orthorhombic BaMgSb2Sn in Cmc21, orthorhombic | ML-r2SCAN+rVV10 | electron mass (along c): 0.67 m_e
monoclinic FNi2SeTe2 in P21/m, monoclinic | ML-r2SCAN+rVV10 | interband ε2 (2 eV): 15.2
orthorhombic NV2 in Pbcn, orthorhombic | ML-DFT (r2SCAN) | interband ε2 (1.25 eV): 37.3
monoclinic CuGa2O8SrTl2 in Pm, monoclinic | ML-DFT (r2SCAN) | Poisson ratio: 0.337